Machine-learning estimates, not calculations

At the ML-estimated HSE06 level, C on S's site next to Ca on Zn's site in zinc-blende ZnS [F-43m] shows a binding energy (positive if they attract) (C_S(+2) + Ca_Zn(0) → C_S–Ca_Zn(+2)) of 0.63 eV.
At the ML-estimated HSE06 level, an Y–N defect pair (Y_Hf–N_O) in HZO [Pc] (alloy with ordered site occupancy) (remark: shallow levels aren't counted) shows a transition level below conduction band (+4/+3) of 4.33 eV.
According to surrogate HSE06, a N–Zr defect pair (N_i–Zr_In) in bixbyite indium sesquioxide [Ia-3] has a binding energy (positive if they attract) (Zr_In(+1) + N_i(+2) → Zr_In–N_i(+3)) of -0.61 eV.
At the surrogate HSE06 level, a Cd–Cd defect pair (Cd_Al–Cd_Al) in theta-aluminium oxide shows a binding energy (positive if they attract) (Cd_Al(0) + Cd_Al(+1) → Cd_Al–Cd_Al(+1)) of 0.34 eV.
According to surrogate HSE06, a vacancy–Mn defect pair (V_N–Mn_Al) in aluminum nitride has a binding energy (positive if they attract) (Fermi level at the conduction band's bottom) of 0.86 eV.
According to ML-predicted HSE06, a Si–Ca defect pair (Si_O–Ca_La) in hexagonal lanthanum(III) oxide has a binding energy (positive if they attract) (between neutral defects) of 2.9 eV.
At the estimated r2SCAN level, diffusion of N-site Ba via N vacancies in zirconium mononitride [Fm-3m] (rock-salt) shows a migration barrier of 3.68 eV.
According to ML-predicted HSE06, As_i migration in silicon carbide [P6_3mc] (4H, q=0) has a migration barrier of 1.81 eV.
According to ML-predicted HSE06, a N–Ca defect pair (N_Ga–Ca_Ga) in gallium(III) nitride has a binding energy (positive if they attract) (Ca_Ga(-1) + N_Ga(+1) → Ca_Ga–N_Ga(0)) of 1.35 eV.
According to surrogate HSE06, a N–Ca defect pair (N_i–Ca_Si) in beta-silicon nitride [P6_3/m] has a binding energy (positive if they attract) (Ca_Si(+1) + N_i(+2) → Ca_Si–N_i(+3)) of 2.29 eV.
According to ML-HSE06, a Si–Na defect pair (Si_i–Na_i) in silicon has a binding energy (positive if they attract) (Na_i(+1) + Si_i(0) → Na_i–Si_i(+1)) of 0.56 eV.
According to estimated HSE06, As on Zn's site next to interstitial Zn in wurtzite ZnO [P63mc] has a binding energy (positive if they attract) (As_Zn(+3) + Zn_i(+2) → As_Zn–Zn_i(+5)) of -2.51 eV.
According to surrogate HSE06, Hf on Ga's site next to Zn on Ga's site in zinc-blende GaP [F-43m] has a binding energy (positive if they attract) (Hf_Ga(+1) + Zn_Ga(-1) → Hf_Ga–Zn_Ga(0)) of 0.39 eV.
According to estimated HSE06, a Ge–Cl defect pair (Ge_C–Cl_C) in diamond (carbon) has a binding energy (positive if they attract) (Cl_C(-1) + Ge_C(0) → Cl_C–Ge_C(-1)) of 1.04 eV.
At the surrogate HSE06 level, a Hf–Ga defect pair (Hf_Sc–Ga_Sc) in cubic scandium(III) oxide [Ia-3] shows a binding energy (positive if they attract) (Ga_Sc(-2) + Hf_Sc(-1) → Ga_Sc–Hf_Sc(-3)) of 0.02 eV.
At the ML-HSE06 level, a Ta–As defect pair (Ta_B–As_B) in zinc-blende boron arsenide shows a binding energy (positive if they attract) (Fermi level at the conduction band's bottom) of 0.46 eV.
At the ML-r2SCAN level, diffusion of Si-site Zn via Si vacancies in nickel monosilicide [Pnma] (orthorhombic) shows a migration barrier of 1.7 eV.
At the estimated HSE06 level, C on Hf's site next to Mn on Hf's site in monoclinic HfO2 [P21/c] (remark: shallow levels aren't counted) shows a transition level above valence band (-1/-2) of 2.79 eV.
At the ML-predicted HSE06 level, a S–Nb defect pair (S_i–Nb_W) in 2H-tungsten disulphide [P6_3/mmc] shows a binding energy (positive if they attract) (Fermi level at the valence band's top) of 0.3 eV.
At the ML-estimated HSE06 level, a Ti–Sc defect pair (Ti_Ge–Sc_Ge) in hexagonal germanium oxide (remark: shallow levels aren't counted) shows a transition level above valence band (+2/+1) of 0.2 eV.
At the ML-predicted HSE06 level, a Cr–La defect pair (Cr_i–La_Zr) in monoclinic zirconium oxide [P2_1/c] shows a binding energy (positive if they attract) (La_Zr(-1) + Cr_i(0) → La_Zr–Cr_i(-1)) of 0.32 eV.
At the ML-predicted HSE06 level, H migration by the interstitial mechanism in InP [F-43m] (zinc-blende, charge -1) shows a migration barrier of 1.12 eV.
At the surrogate HSE06 level, F on O's site next to interstitial Na in ZrSiO4 [I41/amd] (remark: shallow levels aren't counted) shows a transition level above valence band (0/-2) of 6.2 eV.
According to ML-predicted HSE06, a Co–W defect pair (Co_i–W_Hf) in hafnium orthosilicate [I4_1/amd] (remark: shallow levels aren't counted) has a transition level above valence band (+5/+4) of 0.27 eV.